Surrogate-model predictions for real and hypothetical materials (not simulated directly)

Al1 Fr1 H4 [P4/mmm] by ML-r2SCAN -> ρ 3.84 g/cm3
CoAl(110) on BaSO4(001) (baryte structure) by ML-r²SCAN+rVV10 (remark: this method failed a lab check) -> work of adhesion Wad (at most 2γ_metal) 0.496 J m⁻²